# Surrogate-model predictions for materials that may not exist

lanthanum stannate (100)/tribarium silicate (001) junction by ML-r2SCAN+rVV10 with HSE06 band edges -> valence offset (film less substrate) -1.57 eV
magnesium germanium phosphide (110)/ruthenium monosilicide (100) junction by ML-r2SCAN+rVV10 with HSE06 band edges -> valence offset (film less substrate) -0.63 eV
actinium oxychloride (001)/iron diarsenide (101) junction, fit 2 by ML-r2SCAN+rVV10 with HSE06 band edges -> valence offset (film less substrate) -2.75 eV
tetragonal hafnium oxide (001)/cubic cadmium selenide (100) junction by ML-r2SCAN+rVV10 with HSE06 band edges -> valence offset (film less substrate) -3.18 eV
bismuth metasilicate (100)/antimony selenide (100) junction by ML-r2SCAN+rVV10 with HSE06 band edges -> valence offset (film less substrate) -2.12 eV
Fm-3m PbSe(100) on Pm-3m BaSnO3(110) by ML-r2SCAN+rVV10 with HSE06 band edges -> valence offset (film less substrate) 2.90 eV
YCuS2(001)/potassium trisulfide (010) junction by ML-r2SCAN+rVV10 with HSE06 band edges -> valence offset (film less substrate) -0.33 eV
R-3m KBiS2(10-14) on P63/mmc MoS2(0001) by ML-r2SCAN+rVV10 with HSE06 band edges -> valence offset (film less substrate) 0.28 eV
R-3m AgScO2(0001) on P-3m1 La2O3(0001) by ML-r2SCAN+rVV10 with HSE06 band edges -> valence offset (film less substrate) 1.52 eV
P3121 GeO2(01-11) on I41/a SrAu2O4(110) by ML-r2SCAN+rVV10 with HSE06 band edges -> valence offset (film less substrate) -1.66 eV
sodium chloride (100)/Pb2OClF(010) junction by ML-r2SCAN+rVV10 with HSE06 band edges -> valence offset (film less substrate) -0.76 eV
R-3 NiTiO3(0001) on P21/m ZrSe3(001), fit 2 by ML-r2SCAN+rVV10 with HSE06 band edges -> valence offset (film less substrate) -0.42 eV
Ba2ZrO4(001)/calcium chromate (110) junction by ML-r2SCAN+rVV10 with HSE06 band edges -> valence offset (film less substrate) 2.40 eV
P4/mmm K2PtCl4(100) on Fm-3m PbS(110), fit 3 by ML-r2SCAN+rVV10 with HSE06 band edges -> valence offset (film less substrate) -1.62 eV
I-42d SiO2(001) on I-42d SiO2(101) by ML-r2SCAN+rVV10 with HSE06 band edges -> valence offset (film less substrate) -0.15 eV
monoclinic HZO(001) [ferroelectric hafnia (100)]/trigonal silica(10-11) junction, fit 2 by ML-r2SCAN+rVV10 with HSE06 band edges -> valence offset (film less substrate) 0.76 eV
P-3m1 Nd2O2S(01-11) on P21 HfZrO4(001) [ferroelectric hafnia (100)], fit 2 by ML-r2SCAN+rVV10 with HSE06 band edges (remark: 4f levels left out) -> valence offset (film less substrate) 1.63 eV
P42/nmc HgI2(001) on P-4m2 AlGaAs2(100) [zincblende (110)] by ML-r2SCAN+rVV10 with HSE06 band edges -> valence offset (film less substrate) -0.99 eV
rhombohedral lanthanum aluminate (0001)/Ag2GeS3(100) junction by ML-r2SCAN+rVV10 with HSE06 band edges -> valence offset (film less substrate) -1.82 eV
barium bismuthate (10-1)/tetragonal hafnium oxide (100) junction, fit 2 by ML-r2SCAN+rVV10 with HSE06 band edges -> valence offset (film less substrate) 1.95 eV
germanium(110)/potassium hexachloropalladate(IV) (111) junction by ML-r2SCAN+rVV10 with HSE06 band edges -> valence offset (film less substrate) 1.72 eV
gallium arsenide (110)/barium stannate (100) junction by ML-r2SCAN+rVV10 with HSE06 band edges -> valence offset (film less substrate) 2.37 eV
P-3m1 ZrSe2(0001) on I41/a CaMoO4(112) by ML-r2SCAN+rVV10 with HSE06 band edges -> valence offset (film less substrate) 2.50 eV
copper tungsten sulfide (001)/AgYTe2(001) junction by ML-r2SCAN+rVV10 with HSE06 band edges -> valence offset (film less substrate) -1.55 eV